Machine-learning estimates, not calculations

Formula	Symmetry	Case	Functional	Migration barrier [eV]
gallium arsenide	-	migration of the W(Ga)–V(Ga) pair, net charge 0	surrogate HSE06	2.32
strontium titanate	I4/mcm	F(i) diffusion, tetragonal, singly positive	ML-predicted r²SCAN	1.7